Approximate values: calculated results with some random noise added.

Checked the approximate r2SCAN upper bound on the migration barrier (in all three dimensions) for the As–vacancy pair moving on the Si sublattice in C54 TiSi2 (No. 70) and got 1.1 eV.
We report the approximate HSE06 with spin–orbit coupling hole barrier from the first layer into the second for Si0.4375Ge0.5625/Ge on Si0.25Ge0.75(001) as -0.3 eV.
Turning to In (101) in contact with Sc2Si2O7 (110) (thortveitite type), the approximate r²SCAN+rVV10 with HSE06 band edges electron barrier amounts to about 1.33 eV.
We consider a F substitutional on C paired with a N substitutional on C in 4H-SiC (No. 186), for which the approximate HSE06 binding energy (positive if they attract) (Fermi level at mid-gap) is about 0.1 eV.
Approximate r²SCAN (Ansatz, on VASP's structure, k points: 4) puts the segregation energy from the bulk for Si-site Ga at the junction of amorphous Ti0.50(Si,Ge)0.50 with Si0.5Ge0.5 (sample no. 13, layer 1, site no. 1, local environment: 2 Ge, 2 Si) at -0.10 eV.
Based on approximate r²SCAN+rVV10 with HSE06 band edges, the valence offset (film less substrate) for Ia-3 In2O3 (100)/Fm-3m PbTe (100) is estimated at -2.36 eV.
The table lists the approximate r2SCAN metastable transition level above valence band (-1/-2) for an As-on-Ga antisite defect paired with a Ga-on-As antisite defect in ZB GaAs as 0.9 eV.
In the case of In0.125Al0.4375Ga0.4375P0.875Sb0.125/MgS0.875Te0.125 on Ge(110), the hole barrier from the first layer into the second from approximate HSE06 with spin–orbit coupling is 1.5 eV.
With approximate HSE06, the metastable transition level above valence band (+4/+3) for a P substitutional on N paired with a Sc substitutional on Ga in wurtzite GaN (No. 186) is about 0.22 eV.
For a Hf substitutional on Si paired with a Hf substitutional on Si in low quartz (SiO2), the transition level below conduction band (+1/0) at the approximate HSE06 level of theory is 7.17 eV.
The lowest energy found relative to the nearest pair (charge +1, 3.89 Å apart) obtained with approximate r2SCAN for a Ge substitutional on Si paired with a P substitutional on Si in β-Si3N4 (No. 176) is -0.15 eV.
We consider a C substitutional on O paired with a F interstitial defect in quartz (SiO2) (No. 154) (remark: C_O–F_i(-3) can rearrange into a lower defect; C_O–F_i(-3) may not be converged; C_O–F_i can rearrange into a lower defect), for which the approximate HSE06 transition level below conduction band (-1/-3) is 1.91 eV.
Method: approximate HSE06; property: segregation energy (from the interior of Si0.5Ge0.5); structure: Si0.5Ge0.5 on (111) Si with Sn substitution for either Ge or Si at the interface (2D concentration of 1.95×10¹⁴ atoms per cm²) (remark: the alloy is an ordered stand-in); value: 0.01 eV.
